Machine-learning estimates, not calculations

With ML-estimated r2SCAN+rVV10, we obtain for RuGa2(111) (Fddd) on BaSe(100) (Fm-3m) a work of separation of 0.7 J/m².
With ML-estimated r2SCAN+rVV10, we obtain for Pm-3m YPd3(111) on Fm-3m Cu(111) a work of separation of 3.1 J/m².
With ML-estimated r2SCAN+rVV10, we obtain for P63/mmc Ru(0001) on Fm-3m Co2FeAl(100) a work of separation of 4.7 J/m².
With ML-estimated r2SCAN+rVV10, we obtain for FePt(100) (P4/mmm) on TaB2(10-11) (P6/mmm) a work of separation of 3.7 J/m².
Calculations on CaAg(010) (Cmcm) on Ga2Te5(100) (I4/m) with ML-estimated r2SCAN+rVV10 (remark: this method failed a lab check: work of separation) yield a work of separation of 1.5 J/m².
With ML-estimated r2SCAN+rVV10, we obtain for Pmn21 WTe2(001) on Pa-3 ZnSe2(110) (remark: this method failed a lab check: work of separation) a work of separation of 0.3 J/m².
Calculations on RuB2(100) (Pmmn) on ZrRh3(111) (Pm-3m) with ML-estimated r2SCAN+rVV10 yield a work of separation of 4.4 J/m².
With ML-estimated r2SCAN+rVV10, we obtain for Ti(0001) on ruthenium diboride-type OsB2(210) (remark: this method has passed no lab check, and failed one on pairs that react) a work of separation of 5.1 J/m².
Calculations on R-3m RbDyO2(10-14) on F-43m GaSb(110) with ML-estimated r2SCAN+rVV10 yield a work of separation of 0.5 J/m².
Calculations on YRh2(111) (Fd-3m) on VIr3(100) (Pm-3m) with ML-estimated r2SCAN+rVV10 yield a work of separation of 4.5 J/m².
With ML-estimated r2SCAN+rVV10, we obtain for I41md TaAs(001) on R-3m B(01-12) (remark: this method failed a lab check: work of separation) a work of separation of 4.4 J/m².
Calculations on Cr5B3(112) (I4/mcm) on MgPd(100) (Pm-3m) with ML-estimated r2SCAN+rVV10 yield a work of separation of 3.7 J/m².
Calculations on P213 ZrOS(110) on Pnma LaScO3(100) with ML-estimated r2SCAN+rVV10 yield a work of separation of 1.7 J/m².
Calculations on Ir(111) (Fm-3m) on ZnAl2S4(110) (Fd-3m) with ML-estimated r2SCAN+rVV10 (remark: this method failed a lab check: work of separation) yield a work of separation of 1.6 J/m².
With ML-estimated r2SCAN+rVV10, we obtain for La(001) on delafossite-type PdCoO2(01−12) (remark: this method has passed no lab check, and failed one on pairs that react) a work of separation of 3.1 J/m².
With ML-estimated r2SCAN+rVV10, we obtain for Pm-3m VIr3(100) on P4/nmm CuMnAs(100) a work of separation of 4.2 J/m².
With ML-estimated r2SCAN+rVV10, we obtain for WB(001) (I41/amd) on TiSb2(101) (I4/mcm) a work of separation of 2.4 J/m².
With ML-estimated r2SCAN+rVV10, we obtain for ZrTe(10-11) (P-6m2) on TiAl3(112) (I4/mmm) a work of separation of 2.5 J/m².
With ML-estimated r2SCAN+rVV10, we obtain for Cmcm ZrGe2(010) on Pm-3m Ca3SnO(110) (remark: this method failed a lab check: work of separation) a work of separation of 1.4 J/m².
With ML-estimated r2SCAN+rVV10, we obtain for P-6m2 NbN(10-10) on Fm-3m AgBr(100) (remark: this method failed a lab check: work of separation) a work of separation of 0.6 J/m².
Calculations on TiIr3(100) (Pm-3m) on TiGa3(001) (I4/mmm) with ML-estimated r2SCAN+rVV10 yield a work of separation of 5.9 J/m².
With ML-estimated r2SCAN+rVV10, we obtain for TiAl(101) (P4/mmm) on ZrS3(001) (P21/m) (remark: this method failed a lab check: work of separation) a work of separation of 1.9 J/m².
Calculations on ZrRu(110) (Pm-3m) on Ca2Si(100) (Pnma) with ML-estimated r2SCAN+rVV10 (remark: this method failed a lab check: work of separation) yield a work of separation of 1.7 J/m².
Calculations on Ag2F(10-10) (P-3m1) on HfSe3(001) (P21/m) with ML-estimated r2SCAN+rVV10 (remark: this method failed a lab check: work of separation) yield a work of separation of 0.7 J/m².